Approximate values from a learned model for known or invented materials (not calculations)

ML-r2SCAN+rVV10 gives the VMo$_{2}$O$_{6}$ (1 1 0) surface (P4$_{2}$/mnm) a surface energy of 1.1 J/m². ML-r2SCAN meta-GGA predicts that the (110) surface of La2WO6 (C2/c) has a surface energy of 0.8 J/m². ML-vdW-DF3-opt2 gives the Nb$_{3}$S$_{2}$ (0 0 1) surface (I4/mmm) a surface energy of 0.3 J/m². ML-r2SCAN+rVV10 gives the (110) surface of BeZnTe2 (Pna21) a surface energy of 0.4 J/m².